{"compound": "amorphous Si97P3 oxynitride with 16% N", "method": "ML-r2SCAN with HSE06's shift", "remark": "a learned potential made the glass; this method failed a lab check", "estimated Tauc band gap [eV]": 6.07}
{"compound": "amorphous Si68B28Al4 oxide", "method": "ML-r2SCAN with HSE06's shift", "remark": "a learned potential made the glass; this method failed a lab check", "estimated Tauc band gap [eV]": 8.06}
{"compound": "a-W₁₄P₁₈S₆₈", "method": "ML-r2SCAN with HSE06's shift", "remark": "a learned potential made the glass; this method failed a lab check", "estimated Tauc band gap [eV]": 1.99}
{"compound": "amorphous Pt66Al22B12 oxynitride with 55% N", "method": "ML-r2SCAN with HSE06's shift", "remark": "a learned potential made the glass; this method failed a lab check", "estimated Tauc band gap [eV]": 2.79}
{"compound": "amorphous Si22As15Ge7S56", "method": "ML-r2SCAN with HSE06's shift", "remark": "a learned potential made the glass; this method failed a lab check", "estimated Tauc band gap [eV]": 2.25}
{"compound": "amorphous yttrium silicon oxynitride (Y0.51Si0.49O1.042N0.468)", "method": "ML-r2SCAN with HSE06's shift", "remark": "a learned potential made the glass; this method failed a lab check", "estimated Tauc band gap [eV]": 4.53}
{"compound": "amorphous silicon aluminum titanium oxynitride (Si0.46Al0.4Ti0.14O1.423N0.251)", "method": "ML-r2SCAN with HSE06's shift", "remark": "a learned potential made the glass; this method failed a lab check", "estimated Tauc band gap [eV]": 4.02}
{"compound": "amorphous Ge78Al22 oxide", "method": "ML-r2SCAN with HSE06's shift", "remark": "a learned potential made the glass; this method failed a lab check", "estimated Tauc band gap [eV]": 4.62}
{"compound": "a-Si0.54B0.28Ta0.18Ox", "method": "ML-r2SCAN with HSE06's shift", "remark": "a learned potential made the glass; this method failed a lab check", "estimated Tauc band gap [eV]": 5.53}
{"compound": "a-Hf0.46Al0.28Zr0.15Ta0.11Ox", "method": "ML-r2SCAN with HSE06's shift", "remark": "a learned potential made the glass; this method failed a lab check", "estimated Tauc band gap [eV]": 5.12}
{"compound": "a-La0.55P0.45Ox", "method": "ML-r2SCAN with HSE06's shift", "remark": "a learned potential made the glass; this method failed a lab check", "estimated Tauc band gap [eV]": 6.32}
{"compound": "a-Zn0.57W0.27In0.16Ox", "method": "ML-r2SCAN with HSE06's shift", "remark": "a learned potential made the glass; this method failed a lab check", "estimated Tauc band gap [eV]": 3.70}
{"compound": "a-Al0.65Si0.18Li0.17Ox", "method": "ML-r2SCAN with HSE06's shift", "remark": "a learned potential made the glass; this method failed a lab check", "estimated Tauc band gap [eV]": 5.87}
{"compound": "a-Hf0.58Sr0.27Al0.15Ox", "method": "ML-r2SCAN with HSE06's shift", "remark": "a learned potential made the glass; this method failed a lab check", "estimated Tauc band gap [eV]": 5.57}
{"compound": "a-Se0.42S0.42Sb0.16", "method": "ML-r2SCAN with HSE06's shift", "remark": "a learned potential made the glass; this method failed a lab check", "estimated Tauc band gap [eV]": 1.49}
{"compound": "amorphous Si51Te31Ta12Ti6 oxide", "method": "ML-r2SCAN with HSE06's shift", "remark": "a learned potential made the glass; this method failed a lab check", "estimated Tauc band gap [eV]": 4.08}